These calculated values have been blurred a little, so none is exact

With approximate HSE06, we obtain for B on C's site next to Sc on Si's site in 4H-SiC (P63mc) (remark: B_C–Sc_Si(+3) can rearrange into a lower defect; B_C–Sc_Si(+3) has rearranged away from the named sites; B_C–Sc_Si can rearrange into a lower defect) an E_bind (energy released on pairing) for E_F at the VBM of 1.51 eV.